Machine-learning estimates for possibly hypothetical materials (not simulated directly):

With ML-r²SCAN+U, we obtain for MgSn2O5 (Pbcn) (at 300 K) a coherences' conductivity κ$_C$ as a percentage of total lattice thermal conductivity of 5.9.

With ML-r²SCAN, we obtain for In$_2$N$_2$Ni$_3$Ta (P3m1) an absorptive part ε$_2$ of the interband dielectric function averaged from 800 to 2500 nm of 29.9.

Calculations on F$_{48}$Ga$_7$Rh$_8$Ru (R$\bar{3}$) (at a temperature of 300 K) with ML-r²SCAN yield a lattice contribution to the thermal conductivity with 100 nm grains of 4.8 W/mK.

With ML-r²SCAN+rVV10, we obtain for BaRuSn (P2$_1$3) an imaginary part of the dielectric constant due to interband transitions at 1.5 eV of 19.2.

With ML-r²SCAN, we obtain for CaSn$_2$Zn$_2$ (I4/mmm) a hyperbolic spectral bandwidth Δ(ħω) of 0.451 eV.

Calculations on SrTl(100) [Pm$\bar{3}$m] on a germanium monosulfide (100) [Pnma] substrate with ML-r²SCAN+rVV10 with HSE06 band edges (remark: this method failed a lab check) yield a p-type Schottky barrier of 1.13 eV.

With ML-r²SCAN+U, we obtain for O$_6$Sr$_2$Ti (Cm) an average sound speed v$_{avg}$ of 3.28 km/s.

With ML-r²SCAN, we obtain for Ni4Rh3Pt (I4/mmm) a modulus of the electron spin polarization P(E$_F$) of 51.9 %.

With ML-r²SCAN, we obtain for Ge$_3$S$_2$SeSn$_6$Te$_6$ (P1) a r2SCAN-calculated gap in the absence of spin-orbit effects of 0.43 eV.

Calculations on Al$_2$CuNi$_9$ (P4/mmm) with ML-r²SCAN yield a lowest-energy plasmon of 14.3 eV.

Calculations on C$_{16}$H$_{24}$Cl$_4$N$_2$Cu (C2) with ML-r²SCAN+rVV10 shifted to the HSE06 gap yield a birefringence at 589 nm of 0.152.

Calculations on the (2 0 1) facet of OPbS (P2$_1$3) with ML-r²SCAN yield an occupied surface-state level above the bulk VBM of 0.181 eV.

Calculations on AgCs$_2$I$_3$ (Pnma) with ML-r²SCAN+rVV10 shifted to the HSE06 gap yield a refractive index along the c axis at 589 nm of 1.94.

With ML-r²SCAN, we obtain for TmFeC2 (Amm2) a v$_t$ of 3.32 km/s.

Calculations on gallium monoxide (P6$_3$/mmc) with ML-HSE06 yield a ρ of 5.25 g/cm^3.

Calculations on Ba$_2$S$_3$Sr (Immm) with ML-r²SCAN shifted to the HSE06 gap + SOC yield a Δn (long-wavelength limit) of 0.0023.

With ML-r²SCAN, we obtain for HfLa$_5$Mg$_2$ (I4/mmm) an imaginary part of the dielectric constant due to interband transitions at 1.5 eV of 33.0.

Calculations on Mg$_2$Tc (P4/nmm) with ML-r²SCAN yield a vibrational contribution to the free energy at 100 K of 34.9 meV/atom.

With ML-r²SCAN, we obtain for AgSiSr$_2$ (Amm2) an imaginary part of the dielectric constant due to interband transitions at 0.75 eV of 13.1.

With ML-r²SCAN, against HSE06's band edges, we obtain for Hf-site Bi in hafnia (P2$_1$/c) a depth of the defect's deepest level from the nearer band edge of 1.99 eV.

Calculations on GeMg$_2$Pt (P2$_1$/m) with ML-r²SCAN yield a ħω_p (intraband, unscreened) of 5.33 eV.

With ML-r²SCAN, we obtain for AgSbY$_2$ (Amm2) an Im(ε) at 633 nm of 11.1.

With ML-r²SCAN, we obtain for NbRh6C5 (Cmmm) an imaginary part of the dielectric constant due to interband transitions at 0.5 eV of 46.

Calculations on Ca$_4$InIr$_3$ (Pmm2) with ML-r²SCAN yield a color coordinate L* of 75.0.

Calculations on CuIn2SiO6 (P1) with ML-r²SCAN yield a v$_t$ of 3.15 km/s.

Calculations on CaCo$_8$Fe$_2$Pt$_2$Zn$_4$ (Pc) with ML-r²SCAN yield a R(550 nm) of 59.8 %.

With ML-r²SCAN, we obtain for Ti2Pt4Zn3Ge (P-4m2) a ρλ product along the best axis of 17.2 ×10⁻¹⁶ Ω m².

With ML-r²SCAN, we obtain for KLu$_3$O$_6$Sr (C2/c) a volume per atom of 15.1 Å^3/atom.

Calculations on RbNiH3 (Pm-3m) with ML-r²SCAN yield a v$_t$ of 3.13 km/s.

Calculations on amorphous Zr66Mg27P7 oxide with ML-r²SCAN+rVV10 (remark: a learned potential made the glass) yield an average cation coordination number of 5.90.

Calculations on Sc3Te2S2 (C2/m) with ML-r²SCAN+rVV10 yield an elastic modulus (E) of 97 GPa.

Calculations on C$_2$InTi$_3$ MAX phase with ML-r²SCAN yield an elastic modulus (E) of 293 GPa.